Source of all values: a machine-learned model estimating the named method's output, not calculations or measurements. Some random noise has been added.

Q: What is the ML-predicted hybrid DFT (HSE06) E_bind (energy released on pairing) for neutral defects for the Nbᵢ-Ga_Ge complex in zinc-blende Si₀.₅Ge₀.₅ (an ordered alloy)? A: 1.4 eV.
We report the ML-predicted r²SCAN+rVV10 relaxed work of adhesion for the Ta(110)/C-terminated Ti3AlC(111) (antiperovskite type) junction incorporating N impurities at 1.3e15 cm⁻² (remark: this method has passed no lab check, and failed one on pairs that react) as about 3.6 J m-2.
[ML-predicted hybrid DFT (HSE06)] The binding energy E$_{b}$ (isolated defects minus complex) for neutral pair from neutral constituents for a pair made of a Bi-on-Ge substitution and a Na-on-Ge substitution in zinc-blende SiGe (long-range-ordered alloy) is 2.0 eV.
At the ML-predicted hybrid DFT (HSE06) level, the pair binding energy for neutral pair from neutral constituents (positive if bound) for a Sb substitutional on Ge next to an Y substitutional on Si in zinc blende Si₀.₅Ge₀.₅ (ordered alloy structure) is 2.1 eV.
For Be at a site normally held by Si at the buried interface of amorphous HfO2-covered Si3Ge(001) (remark: an idealized interface; a learned potential made the glass), the interfacial dopant segregation energy at the ML-predicted DFT (r2SCAN) level of theory is -0.73 eV.
Modelling Si (silicon) containing a single Co interstitial attached to a monovacancy with three Sn substituted in its first shell with ML-predicted hybrid DFT (HSE06), one finds that the capture energy (drop in energy on adding one neutral interstitial to the neutral cluster) is 2.00 eV.
Note on Os(0001) bonded to C-terminated WC(0001) (tungsten carbide type) with 9.1 atoms/nm² of P in between (remark: not checked against measurements): interfacial work of separation with ML-predicted DFT (r2SCAN) is 2.2 J m-2.
For the interfacial segregation energy (energy at the preferred interface site, taking the semiconductor interior as zero) for the Cr_i defect in the interfacial region of Ti3Rh5/Si(110) (remark: an idealized interface), the ML-predicted DFT (r2SCAN) value is -2.0 eV.
We consider interstitial Nb next to interstitial vanadium in zinc-blende GaSb (F-43m), for which the ML-predicted hybrid DFT (HSE06) pair binding energy (> 0 is attractive) for neutral pair from neutral constituents is 1.6 eV.
Within the ML-predicted r²SCAN+rVV10 approximation, the work of separation (relaxed, with the impurity staying on whichever surface gives the lower energy) for Bi(0001) on Al-terminated V2AlC(0001) (211 MAX type) with B at 1.71 monolayer coverage where the two meet (remark: this method has passed no lab check, and failed one on pairs that react) takes the value 0.7 J m-2.
Note on substitutional Sn on the Si site at the interface of ErBi on Si(111) (remark: an idealized interface): segregation energy per dopant atom with ML-predicted DFT (r2SCAN) is -0.1 eV.
Question: For the Zn–La complex (ZnSi–LaGe) in zinc-blende Si0.5Ge0.5 (atomically ordered alloy), what is the complex binding energy for neutral pair from neutral constituents (positive means attraction) in ML-predicted hybrid DFT (HSE06)? Answer: 1.5 eV.
Using ML-predicted hybrid DFT (HSE06), we find that the binding energy E_b (positive means attraction) for neutral defects for Ba on Ca's site next to P on F's site in CaF2 (Fm-3m) is about 0.1 eV.
In ML-predicted r²SCAN+rVV10, the work of separation (relaxed, with the impurity staying on whichever surface gives the lower energy) associated with a film of Sn(100) on W-terminated W2B(001) (CuAl2 type) with a sheet density of 1.2e15 Cl atoms per cm² at the interface (remark: this method has passed no lab check, and failed one on pairs that react) is 0.42 J m-2.
